Machine-learning estimates for materials that may not exist (not first-principles results):

When amorphous Mg31Ge7Te52As10 is calculated with ML-r2SCAN+D3 (remark: a learned potential made the glass), the E_form is -0.5 eV per atom. When amorphous Ga62Mg38 oxide is calculated with ML-r2SCAN (remark: a learned potential made the glass), the E_form is -2.4 eV per atom.